Estimates for ideal, clean interfaces

[ML-estimated r2SCAN+rVV10] Pm-3m TmMg(110) on I4/mcm Mo2B(001): work of separation = 3.48 J/m²